# Estimates from a network trained on simulations for possibly hypothetical materials

With ML-r²SCAN, we obtain for Zr3Zn3FeW3N13 (P2_1/m, #11) an E_f of -0.7 eV per atom.